# Values estimated by a neural network for known or invented materials (not first-principles results)

| Crystal | Symmetry | Theory | Interband ε2 (1.5 eV) |
|---|---|---|---|
| Sc2Ni9Al | P4/mmm | ML-r²SCAN | 41 |
| AuPtZn3Zr12 | R3, no. 146 | ML-r²SCAN | 34 |
| Cr10Ge5Ta | I422, no. 97 | ML-r²SCAN | 27 |
| Mn3PdSc3Si2 | P-62m, no. 189 | ML-r²SCAN | 23 |